Estimates for ideal, clean interfaces

- 1T-PtTe2(0001) covered by 1T'-MoTe2(001): ML-r²SCAN+rVV10 work of separation 0.32 J/m²
- Cmcm V2B3(010) on Fm-3m Li3Sb(100): ML-r²SCAN+rVV10 (remark: this method failed a lab check: work of separation) work of separation 2.13 J/m²
- P4132 Nb3Al2C(100) on Fm-3m GeTe(111): ML-r²SCAN+rVV10 (remark: this method failed a lab check: work of separation) work of separation 2.16 J/m²
- orthorhombic Ca2SiO4(010) covered by M-LiTa3O8(110): ML-r²SCAN+rVV10 work of separation 0.96 J/m²
- interface between Ru(0001) and Si-terminated Mo5Si3(110): ML-r²SCAN+rVV10 (remark: this method has passed no lab check, and failed one on pairs that react) work of separation 4.43 J/m²
- cubic CsAu(110) covered by trigonal B2O3(01-11): ML-r²SCAN+rVV10 work of separation 0.42 J/m²
- P63/mmc Cr2AlC(10-10) on P63/mmc WS2(0001): ML-r²SCAN+rVV10 (remark: this method failed a lab check: work of separation) work of separation 0.47 J/m²
- rhombohedral Bi(01-12) covered by cubic LaPd3(100): ML-r²SCAN+rVV10 work of separation 2.19 J/m²
- cubic CoSi(100) covered by fcc Co(110): ML-r²SCAN+rVV10 work of separation 3.54 J/m²
- orthorhombic RuB2(001) covered by tetragonal Sn(110): ML-r²SCAN+rVV10 work of separation 2.48 J/m²
- cubic InP(100) covered by trigonal PtS2(0001): ML-r²SCAN+rVV10 work of separation 0.36 J/m²
- P-3m1 CaMg2N2(0001) on F-43m SiC(111)B: ML-r²SCAN+rVV10 work of separation 2.69 J/m²
- orthorhombic MgTe2O5(010) covered by tetragonal LuVO4(100): ML-r²SCAN+rVV10 work of separation 1.07 J/m²
- Fdd2 Au2O3(110) on F-43m CdS(110): ML-r²SCAN+rVV10 work of separation 2.17 J/m²
- C15 NdPt2(100) covered by orthorhombic RuB2(110): ML-r²SCAN+rVV10 work of separation 3.25 J/m²
- Fm-3m Rh(111) on Fd-3m LaNi2(100): ML-r²SCAN+rVV10 work of separation 3.86 J/m²
- hexagonal MoS2(0001) covered by orthorhombic FeAl6(001): ML-r²SCAN+rVV10 (remark: this method failed a lab check: work of separation) work of separation 0.7 J/m²
- P63/mmc Mg(0001) on P-4m2 Ga2AsP(100) [zincblende (110)]: ML-r²SCAN+rVV10 (remark: this method failed a lab check: work of separation) work of separation 1.19 J/m²
- trigonal Pr2O2S(0001) covered by cubic Fe(110): ML-r²SCAN+rVV10 (remark: this method failed a lab check: work of separation) work of separation 1.52 J/m²
- interface between Ir(001) and TiSi(110): ML-r²SCAN+rVV10 (remark: this method has passed no lab check, and failed one on pairs that react) work of separation 4.81 J/m²
- Fm-3m SrCl2(111) on Cccm SrGa2Te4(010): ML-r²SCAN+rVV10 work of separation 0.27 J/m²
- Pm-3n V3Si(110) on Pm-3m HoHg(100): ML-r²SCAN+rVV10 work of separation 3.37 J/m²
- Pnma PtSi(100) on Pnma SrNbO3(010): ML-r²SCAN+rVV10 work of separation 2.24 J/m²
- trigonal ZrS2(0001) covered by rhombohedral SrSn2As2(0001): ML-r²SCAN+rVV10 (remark: this method failed a lab check: work of separation) work of separation 0.35 J/m²